| formula | symmetry | system | functional | result |
|---|---|---|---|---|
| (2 1 0)-oriented ThHf₇O₁₆ surface | #225 | - | an ML model of the study of adsorption in HSE06 (starting from r2SCAN's structures) | E_ads of NH₃ (HSE06) -1.11 eV |
| (1 3 0)-oriented ZrHf₄N₆ surface | #63 | - | an ML model of the study of adsorption in HSE06 (starting from r2SCAN's structures) | hybrid-DFT (HSE06) adsorption energy for *H -0.55 eV |
| (6 0 -1)-oriented FeSi₂Ni₂Os₂Pt surface | #8 | - | ML-RPBE | energy of oxygen adsorption with the revised Perdew–Burke–Ernzerhof (RPBE) functional -0.07 eV |
| (3 0 1)-oriented Pd₄Tl₅ surface | #139 | - | ML-BEEF-vdW, on RPBE's structures | ΔE_ads of C* (DFT, BEEF-vdW) 4.01 eV |
| (1 1 1)-oriented Pd₅Pt₄P surface | #65 | - | ML-RPBE | energy of chlorine adsorption with the revised Perdew–Burke–Ernzerhof (RPBE) functional -0.72 eV |
| (11-20)-oriented Zn₂Ge₃Te₅ surface | #160 | - | an ML model of the study of adsorption in HSE06 (starting from r2SCAN+rVV10's structures) | E_ads of CO (HSE06) -0.25 eV |
| HfAuGeAs | P4/nmm | (001) surface | ML-RPBE | energy of chlorine adsorption with the revised Perdew–Burke–Ernzerhof (RPBE) functional -0.53 eV |
| (1 1 0)-oriented PdGe surface | #123 | - | ML-BEEF-vdW, on RPBE's structures | ΔE_ads of Cl* (DFT, BEEF-vdW) -0.66 eV |
| (3 3 1)-oriented NdCu₄Ag surface | #216 | - | ML-r2SCAN | H adsorption energy (r2SCAN) -0.66 eV |
| (12-30)-oriented Si₃Te₄ surface | #176 | - | ML-RPBE | energy of nitrogen adsorption with the revised Perdew–Burke–Ernzerhof (RPBE) functional 0.13 eV |
| Hf2Fe3Si4Ag3 | I4/m | (310) surface | ML-r2SCAN | H adsorption energy (r2SCAN) -0.59 eV |
| (0001)-oriented CoCr₃Se₆ surface | #148 | - | an ML model of the study of adsorption in HSE06 (starting from r2SCAN+rVV10's structures) | hybrid-DFT (HSE06) adsorption energy for *O 1.15 eV |